Properties predicted by machine learning for known or invented materials (not first-principles results)

| Formula | Symmetry | System | Functional | Result |
|---|---|---|---|---|
| YbTiSbO6 | No. 20 | - | ML-r²SCAN+U | effective hole mass along the crystallographic c axis 5.5 mₑ |
| Al3B3C2O4 | No. 150 | - | ML-r²SCAN+rVV10 | estimated volume deformation potential of the minimum direct band gap -0.90 eV |
| Al2Ir3Zn3 | No. 38 | - | ML-r2SCAN | Im ε_inter at ħω = 0.5 eV 43.0 |
| La3Rh2Si9 | No. 71 | - | ML-r2SCAN | Im ε_inter at ħω = 0.5 eV 54 |
| Sr4Te3S | P2/c | - | ML-r²SCAN+rVV10 and r²SCAN | integrated intensity of the strongest infrared absorption band 342 km/mol |
| La9SmIn4Ag2Au6 | No. 88 | (101)-oriented surface | ML-r2SCAN | directionally averaged tensile surface stress 0.57 N/m |
| Pt5Mg4 | No. 139 | - | ML-r2SCAN | Im ε_inter at ħω = 2 eV 19.0 |
| MgZrGa3 | Cmcm | (011) surface | ML-r2SCAN | directionally averaged tensile surface stress 1.46 N/m |
| Tm2MgZr2 | No. 127 | - | ML-r2SCAN | VLT (10 nm film) 22.0 % |
| YNi3ZnAl | No. 10 | - | ML-r2SCAN | D(E_F) 0.568 per eV per atom |
| CuAl4O7 | No. 63 | - | ML-r2SCAN | DOS effective mass m*_DOS (holes) 11.3 mₑ |
| La7Rh2Se2 | No. 44 | - | ML-r2SCAN | L* 72.3 |